Estimates, from a fitted model

# ML-estimated modulus of rigidity [GPa]; ML-estimated bulk modulus K [GPa]; ML-estimated Debye temperature [K]; ML-estimated highest phonon frequency [cm⁻¹]
Cs3Co2F9: 9.8, 19.9, 181, 560
Cr0.96Os0.04B2: 174, 238, 898, 950
CLa3Tl: 33.9, 58, 208, 250
AlBTa: 138, 214, 509, 710
CoCrPd: 78, 171, 390, 260
Na0.968Ca0.032Al0.96Mg0.04Si2O6: 84, 136, 767, 1100
V0.96Ti0.04O2: 71, 184, 585, 800
PdPb1.97Mg0.03 (I4/mcm): 19.2, 74, 151, 150
Sr0.1Pb0.9S: 28.2, 51, 201, 160
CPdTa2: 88, 242, 304, 650
Ho3K3P4Se16: 11.6, 22.6, 174, 430
Al0.8Co1.264Ni5.056W0.88: 97, 216, 428, 320
Ti3Si0.32Ge0.68C2: 133, 177, 729, 680
Zn0.5Hg0.5S: 23.5, 65, 224, 340
BN0.75As0.25 (P6_3/mmc): 63, 56, 612, 1400
Pt4Si8Y: 74, 172, 371, 430
CaMgMnNiO12Ti4 (R-3): 93, 191, 644, 760
AlNi2B2 (Cmmm): 100, 191, 598, 800
La3Mg12P11: 38.6, 59, 407, 350
Al0.86Pt3.14: 85, 259, 276, 250
Ge7La6Mg5: 43.1, 65, 310, 260
Rb7O: 1.27, 3.75, 72.1, 190
Al2BaDy2O7: 96, 162, 515, 760
AuInO3: 54, 142, 321, 670
B3Mn: 177, 230, 963, 970
AlAsGa3Sb3: 35.0, 61, 290, 340
Ge0.76Sn0.04Co6.32W0.88 (Pm-3m): 90, 212, 414, 290
La2W3: 36.8, 93, 194, 220
Co0.9Ni0.1: 82, 182, 447, 280
AlNZr2: 99, 157, 537, 520
BaFe1.96Co0.04As2: 38.9, 69, 296, 270
AsPrSe: 42.0, 79, 278, 220